Surrogate-model predictions

We ran estimated HSE06 on Cl at an interstitial site and C at a site normally held by Ti side by side in rutile TiO2 (remark: shallow levels aren't counted) and found that its E(0/-1) − E_VBM is 2.7 eV.
When the nearest-neighbour pair of an extra Cl atom between lattice sites and the Ca-on-Sn substitution in rutile SnO2 (space group P42/mnm) is calculated with ML-HSE06 (remark: shallow levels aren't counted), the +2/+1 level relative to the VBM is 0.29 eV.
When Ag occupying one Si site in the first coordination shell of substitutional Mg on the Si site in alpha-quartz SiO2 (space group P3221) is calculated with surrogate HSE06 (remark: shallow levels aren't counted), the transition level above valence band (-4/-5) is 5.42 eV.
When the O-on-P substitution directly beside substitutional Li on the Ga site in zinc-blende GaP is calculated with estimated HSE06 (remark: shallow levels aren't counted), the thermodynamic charge transition level (0/-1) from the valence band is 0.2 eV.
When Be on Si's site next to interstitial Be in β-Si3N4 is calculated with ML-HSE06 (remark: shallow levels aren't counted), the transition level above valence band (0/-2) is 5.05 eV.
When the H interstitial and the C interstitial side by side in monoclinic ZrO2 is calculated with estimated HSE06 (remark: shallow levels aren't counted), the position of the +3/+1 level above the VBM is 2.62 eV.
When F on P's site next to a vacancy of In in zinc-blende InP (space group F-43m) is calculated with ML-predicted HSE06 (remark: shallow levels aren't counted), the thermodynamic 0/-1 level above the valence band is 0.65 eV.
When the nearest-neighbour configuration of La at a site normally held by Ga and the Cl_O substitutional defect in β-Ga2O3 is calculated with ML-HSE06 (remark: shallow levels aren't counted), the transition level for +2/+1 relative to the VBM is 0.34 eV.
We ran ML-HSE06 on arsenic at a nitrogen site next to manganese replacing an aluminum atom in wurtzite AlN (space group P63mc) (remark: shallow levels aren't counted) and found that its (0/-1) level measured from the valence band maximum is 3.01 eV.
When the 1NN complex of Ga at a site normally held by Si with one Mg atom in place of a host C atom in 4H-SiC is calculated with estimated HSE06 (remark: shallow levels aren't counted), the thermodynamic +1/0 level above the valence band is 1.15 eV.
We ran ML-HSE06 on the La_Mg-Mg_i pair in rock-salt MgO (remark: shallow levels aren't counted) and found that its ε(+1/0) above the valence band maximum is 6.43 eV.
We ran ML-HSE06 on a Li_Al substitution next to a Ti atom occupying an Al site in α-Al2O3 (remark: shallow levels aren't counted) and found that its transition level for -2/-3 relative to the VBM is 7.37 eV.
We ran surrogate HSE on the sodium interstitial adjacent to a substitutional vanadium impurity in diamond cubic Si (remark: shallow levels aren't counted) and found that its transition level above valence band (+2/+1) is 0.17 eV.
When a complex of Sr substituting for La and a single Mn interstitial at nearest-neighbour separation in hexagonal La2O3 is calculated with ML-estimated HSE06 (remark: shallow levels aren't counted), the -1/-2 charge-state transition energy above the VBM is 4.52 eV.
When a complex of O at an As site and a Ta atom occupying an Al site in zinc-blende AlAs is calculated with ML-predicted HSE06 (remark: shallow levels aren't counted), the transition level for +2/+1 relative to the VBM is 0.26 eV.
We ran ML-HSE06 on B replacing an In atom paired with substitutional P on the In sublattice in InGaZnO4 (space group P2/m) (an ordered alloy) (remark: shallow levels aren't counted) and found that its transition level above valence band (+2/0) is 2.81 eV.
We ran ML-HSE06 on Ge on In's site next to interstitial Mn in bixbyite In2O3 (remark: shallow levels aren't counted) and found that its +3/+2 level, VBM-referenced is 1.62 eV.
We ran surrogate HSE06 on O at an interstitial site as a nearest neighbour of the Sb-on-Ga substitution in zinc-blende GaAs (remark: shallow levels aren't counted) and found that its location of ε(+1/0) above the valence band edge is 1.3 eV.
We ran ML-HSE06 on the N_i-Na_i complex in tetragonal SrTiO3 (space group I4/mcm) (remark: shallow levels aren't counted) and found that its +4/+3 charge-state transition energy above the VBM is 0.76 eV.
We ran ML-predicted HSE06 on the Ge_Al-Se_O complex in rhombohedral LaAlO3 (space group R-3c) (remark: shallow levels aren't counted) and found that its +5/+3 thermodynamic level (from VBM) is 0.45 eV.
When F at a site normally held by Si and Se at a site normally held by Si side by side in SiGe, ordered as zinc blende (the real alloy is random) is calculated with ML-estimated HSE06 (remark: shallow levels aren't counted), the ε(+2/+1) − E_V is 0.2 eV.
We ran surrogate HSE06 on the Fe_Zr-La_Hf pair in HfZrO4 (space group Pc) (an ordered alloy) (remark: shallow levels aren't counted) and found that its -4/-5 ionization level above the VBM is 5.55 eV.
We ran surrogate HSE06 on Ge on the Ga sublattice as a nearest neighbour of a single Be interstitial in wurtzite GaN (remark: shallow levels aren't counted) and found that its (+3/+1) level measured from the valence band maximum is 2.68 eV.
When substitutional Ta on the Si site and Mg on the Si sublattice side by side in Si2N2O (space group Cmc21) is calculated with surrogate HSE06 (remark: shallow levels aren't counted), the location of ε(+1/0) above the valence band edge is 0.9 eV.